Estimates for ideal, clean interfaces

[ML-r²SCAN+rVV10] film of tetragonal WSi2(001) on trirutile MgSb2O6(001) (remark: this method failed a lab check: work of separation): work of separation = 3.9 J m-2
[ML-r²SCAN+rVV10] film of CrB-type NiB(110) on monoclinic Ni3Sn4(20-1): work of separation = 2.58 J m-2
[ML-r²SCAN+rVV10] film of tetragonal Zr5Te4(110) on tetragonal TiAl3(001): work of separation = 1.91 J m-2
[ML-r²SCAN+rVV10] film of orthorhombic V2B3(010) on cubic Laves phase ScNi2(100): work of separation = 4.46 J m-2
[ML-r²SCAN+rVV10] film of tetragonal Hf3Te2(001) on tetragonal Y2BiO2(001): work of separation = 1.91 J m-2
[ML-r²SCAN+rVV10] CoAl(110)/CoSi2(110) (fluorite structure) (remark: this method has passed no lab check, and failed one on pairs that react): work of separation = 3.78 J m-2
[ML-r²SCAN+rVV10] film of β-Co(100) on L12 ScRh3(110): work of separation = 3.83 J m-2
[ML-r²SCAN+rVV10] film of cubic CoSi2(110) on L12 VRh3(111): work of separation = 4.62 J m-2